Formula  Symmetry  Case  Theory  Remark  Result
Ga0.12Ge0.37Sb0.04S0.47 glass  -  -  ML-r2SCAN+D3  a learned potential made the glass  formation energy -0.3 eV/atom
W0.4C0.25O0.07H0.28 glass (2.209 g/cc)  -  -  ML-r2SCAN+rVV10  a learned potential made the glass  formation energy 0.1 eV/atom
WNiAs2  P63/mmc  Ni and W on each other's sites, charge: 0  ML-DFT (r2SCAN)  -  energy to exchange two nearby atoms 3.0 eV
As4GeIn2Mg  #121  -  ML-DFT (r2SCAN)  -  shear modulus 29 GPa
Au3Pd2Y3  #189  (10-10) facet  ML-r2SCAN+rVV10  -  work function 3.9 eV
Nd2O2Te  #65  -  ML-DFT (r2SCAN)  without LO-TO splitting  top optical phonon 486 cm⁻¹
Fr3O6RbTe2  #164  -  ML-hybrid DFT (HSE06)  -  estimated band gap 4.6 eV
Rh2Si contact on BAs (110)  -  -  ML-DFT (r2SCAN)  -  interface energy 1.3 J/m²